Wherever a method is named below, the value is a machine-learned estimate of what it would give, not a calculation or measurement. Some random noise has been added.

With ML-predicted HSE06, the defect binding energy (pair and separate parts all uncharged, positive means bound) for SiGe, ordered as zinc blende (the real alloy is random) with the Sc interstitial sitting right next to one Ga atom in place of a host Ge atom is 1.8 eV.
Here the binding energy (neutral pair relative to its separate neutral parts, positive if bound) for the Nb_i defect directly beside In at a site normally held by Al in wurtzite AlN is given by ML-predicted HSE06 as 1.1 eV.
The segregation energy (final minus initial energy as the dopant leaves the semiconductor interior for the best interface site) that ML-predicted r2SCAN assigns to one Zn atom in an interstitial position at the interface of Si(110) with an overlayer of V3Ge (remark: an idealized interface) is -2.4 eV.
Q: What is the ML-predicted HSE06 defect-defect binding energy for a defect pair in zinc-blende InP with a single Ba atom replacing In next to the Cu interstitial (remark: all defects neutral)? A: about 1.6 eV.
Next is substitutional Sn at the interface that Si(111) forms with Li (remark: an idealized interface), where ML-predicted r2SCAN puts the segregation energy (minimum dopant energy over interface sites minus its energy within the semiconductor) at -0.6 eV.
The ML-predicted HSE06 number for the pair binding energy (neutral charge states, negative if unbound) of one Mo atom in place of a host Ge atom and the S-on-O substitution side by side in rutile GeO2 is about 0.6 eV.
